Surrogate-model predictions

crystal, theory, remark, ideal work of separation (W_sep) [J m-2]
hexagonal TaGe2(10-10) covered by cubic Pt(111), ML-estimated r²SCAN+rVV10, -, 4
Fd-3m LiGa(111) on R-3c Fe2O3(0001), ML-estimated r²SCAN+rVV10, this method failed a lab check: work of separation, 2.4
Pm-3m HfRu(100) on Fm-3m Xe(111), ML-estimated r²SCAN+rVV10, this method failed a lab check: work of separation, 0.46
cubic Ca(100) covered by hexagonal NbAu2(10-10), ML-estimated r²SCAN+rVV10, -, 2.88